Estimated by a model fitted to DFT

| crystal | theory | remark | W_sep [J/m²] |
|---|---|---|---|
| Im-3m Cr(111) on R-3 CaPdF6(11-20) | ML-predicted r2SCAN+rVV10 | this method failed a lab check: work of separation | 4.13 |
| interface between Pd(111) and MoSi2(001) | ML-predicted r2SCAN+rVV10 | this method has passed no lab check, and failed one on pairs that react | 4.87 |